Crystal, Space group, Case, Method, Remark, Result
"SiO2/HfO2 (amorphous, oxide dipole layer with Mo/Po = 75/25)", -, -, ML-r2SCAN, a learned potential made the glass; this method failed a lab check; the HfO2 is largely crystalline, Vth change -0.63 V
NbGaNa4O6, C2, -, ML-HSE06, -, estimated band gap E_g 5.2 eV
VAgFr2S4, Fddd, -, ML-r2SCAN+rVV10, -, hole mass 1.9 m₀
EuGeTe2, R-3m, -, ML-r2SCAN+rVV10, -, m_e* 0.3 m₀
Au4Cu, I4/m, "Au and Cu on each other's sites, charge: 0", ML-r2SCAN, -, antisite pair formation energy (nearby sites) 0.2 eV
Ba2Ti3O8, C2/m, -, ML-r2SCAN+U, without LO-TO splitting, highest Γ-point phonon frequency 686 cm-1
SnZnP14, Pnma, Si at the P position, ML-HSE06, further charges may be stable, acceptor level (0/−) above E_v 0.6 eV
LaAl0.25Lu0.75O3/YLuO3 on KNbO3(001), -, -, an ML model of a dielectric-dependent hybrid + SOC, this method failed a lab check, electron barrier from the first layer into the second layer -0.2 eV